ML-DFT-r2SCAN predicts that Pd3Ir2Zn [Cmmm] has a predicted energy gap of 0.00 eV.
ML-r²SCAN+rVV10 with HSE06 band edges predicts that Pt(001) on top of fluorite-structured CaF$_2$(110) has a barrier height Φ$_{Bn}$ of 5.38 eV.
ML-DFT-r2SCAN predicts that the CaO$_4$Sr$_2$(011) surface [Pmna, orthorhombic] (from the bulk band edges) has an ionization potential (IP) of 3.60 eV.
ML-r²SCAN+D4 predicts that Br$_2$Cd$_2$I$_2$P$_3$ [R3, rhombohedral] has a bulk elastic modulus of 17.5 GPa.